Estimates for ideal, clean interfaces

orthorhombic K2Se3 (110)/monoclinic YNbO4 (22-1) junction by surrogate r²SCAN+rVV10 -> W_sep 0.71 J/m2
Fm-3m Ir(111) on Pbcn Mo2C(101) by surrogate r²SCAN+rVV10 -> W_sep 4.64 J/m2
cubic LaSn3 (100)/orthorhombic Nb2C (100) junction by surrogate r²SCAN+rVV10 -> W_sep 2.78 J/m2
fcc Cu (110)/tetragonal CaMoO4 (101) junction by surrogate r²SCAN+rVV10 (remark: this method failed a lab check: work of separation) -> W_sep 0.9 J/m2
cubic V3Si (100)/monoclinic LaNbO4 (110) junction by surrogate r²SCAN+rVV10 (remark: this method failed a lab check: work of separation) -> W_sep 1.62 J/m2
rock-salt NbN (100)/tetragonal Zr5Te4 (100) junction by surrogate r²SCAN+rVV10 -> W_sep 0.69 J/m2
I4/mmm La2O2Te(102) on P-3m1 CaCd2P2(0001) by surrogate r²SCAN+rVV10 -> W_sep 0.79 J/m2
tetragonal CdZnTe2 (001) [zincblende (100)]/hexagonal BN (0001) junction by surrogate r²SCAN+rVV10 -> W_sep 0.25 J/m2
hexagonal Hf2S (0001)/orthorhombic LaYO3 (110) junction by surrogate r²SCAN+rVV10 (remark: this method failed a lab check: work of separation) -> W_sep 2.09 J/m2
Pnma Sr2Ge(100) on P63/mmc BaAgSb(10-10) by surrogate r²SCAN+rVV10 -> W_sep 0.94 J/m2
cubic HfW2 (100)/tetragonal SnO (001) junction by surrogate r²SCAN+rVV10 (remark: this method failed a lab check: work of separation) -> W_sep 2.34 J/m2
I-42m Cu2CdSiTe4(103) on P-3m1 Tm2O2S(0001) by surrogate r²SCAN+rVV10 -> W_sep 0.5 J/m2
CsCl-type PrMg (110)/cubic Mg2Ge (110) junction by surrogate r²SCAN+rVV10 (remark: this method failed a lab check: work of separation) -> W_sep 1.58 J/m2
R-3c AlF3(10-11) on R-3m B(10-11) by surrogate r²SCAN+rVV10 -> W_sep 2.3 J/m2
interface between Ru (0001) and scheelite-structured BaWO4 (001) by surrogate r²SCAN+rVV10 (remark: this method failed a lab check: a work of adhesion's change between two substrates) -> W_sep 0.92 J/m2
tetragonal WSi2 (001)/cubic K2Pt (111) junction by surrogate r²SCAN+rVV10 (remark: this method failed a lab check: work of separation) -> W_sep 1.91 J/m2